In place of calculations or measurements, all entries below give a machine-learned model's estimate of what the named method would yield. Some random noise has been added.

If you need the E_b for neutral pair from neutral constituents (energy cost of separating the pair) for the (In_Ge–H_i) defect complex in Ge, ML-estimated HSE06 gives 1.5 eV.
Method: ML-estimated r2SCAN+rVV10; property: film-substrate work of separation (including relaxation, with the impurity remaining on the surface where it is more stable); structure: a film of Ag(111) on Sr2TiO4(001) with Cr at 13.3 atoms per nm² at the interface (remark: this method failed a lab check: a work of adhesion's change between two substrates); value: about 1.5 J/m^2.
When the Ga(010)/CoSi(001) stack with H at 1/2 monolayer coverage between the layers (remark: this method has passed no lab check, and failed one on pairs that react) is treated with ML-estimated r2SCAN+rVV10, the work of separation (relaxed, with the impurity staying on whichever surface gives the lower energy) is 1.9 J/m^2.
Using ML-estimated r²SCAN, we find that the relaxed separation energy per unit area for the Au(111)/zinc blende-type SiC(110) stack with Ti at 7.5 atoms per nm² between the layers (remark: not checked against measurements) is 3.19 J/m^2.
For the binding energy of the complex for neutral defects (> 0 is attractive) for Cr on Hf's site next to interstitial Al in monoclinic HfO2 (P21/c), the ML-estimated HSE06 value is about 5.5 eV.
Our ML-estimated r²SCAN estimate of the interfacial segregation energy for the NbB/Si(001) heterointerface hosting Cl at an interstitial site (remark: an idealized interface) is about -3.2 eV.
Q: What is the ML-estimated r²SCAN separation energy per unit area (after relaxation, impurity kept on the side that minimizes the energy) for Ta(110)/BaO-terminated BaTiO3(001) with 7.4 atoms of O per square nanometre between film and substrate (remark: not checked against measurements)? A: 0.5 J/m^2.
In ML-estimated r²SCAN, the segregation energy (energy change on moving the dopant from inside the semiconductor to its most stable interface site) associated with the Tl/Si(001) heterointerface hosting interstitial Ti (remark: an idealized interface) is -0.8 eV.
For reference, the ML-estimated HSE06 pair binding energy (neutral defects, positive means attraction) for molybdenum on a lattice site adjacent to tin on a lattice site in Si is 0.4 eV.
